Machine-learning estimates, not calculations

[ML-estimated HSE06] corundum (Al2O3), Ni on Al's site next to Ti on Al's site (remark: shallow levels aren't counted): thermodynamic +1/0 level above the valence band = 1.48 eV
[ML-estimated HSE06] 4H-SiC, empty Si lattice site immediately neighbouring Na at an interstitial site: neutral-state association energy = 3.68 eV
[ML-estimated HSE06] wurtzite ZnO, Be atom at an interstitial site paired with a Zn_i interstitial: binding energy (positive if they attract) (Be_i(+2) + Zn_i(+2) + 2 e⁻ → Be_i–Zn_i(+2)) = -0.55 eV
[ML-HSE06] m-ZrO2, 1NN complex of a vacancy on the Zr sublattice with one Be atom in an interstitial position (remark: shallow levels aren't counted): E(+2/+1) − E_VBM = 1.09 eV
[estimated HSE06] o-HfO2 (Pca21), W_Hf-O_i pair: association energy for W_Hf(+2) + O_i(-2) → W_Hf–O_i(0) = 1.16 eV
[ML-HSE06] diamond cubic Si (Fd-3m), O on the Si sublattice directly beside Ge at a site normally held by Si (remark: shallow levels aren't counted): ε(+2/+1) referenced to the valence band edge = 0.15 eV
[ML-predicted HSE06] β-Ga2O3 (C2/m), I on O's site next to interstitial Ni (remark: shallow levels aren't counted): ε(+3/+2) − E_V = 2.14 eV
[ML-estimated r2SCAN] GaN (P63mc), zirconium migration by the vacancy mechanism, wurtzite, on Ga's site, paired with a vacancy of Ga, charge -2: activation energy for migration = 2.37 eV
[estimated HSE06] α-quartz SiO2, Te occupying one O site directly beside the C-on-O substitution: binding energy (positive if they attract) (C_O(0) + Te_O(0) → C_O–Te_O(0)) = 1.6 eV
[estimated r2SCAN] cubic BN, Au interstitial, q = 0: migration energy = 1.16 eV